Values estimated by a neural network for known or invented materials.

ML-r2SCAN + SOC run on Y3Te5ClO14 (P31c) finished: valence spin splitting coefficient α = 0.0756 eV Å
ML-r²SCAN run on Rb₁₅Li₃Ag₂Ru₁₀O₃₀ (R3, No. 146), 300 K finished: lattice thermal diffusivity = 0.40 mm²/s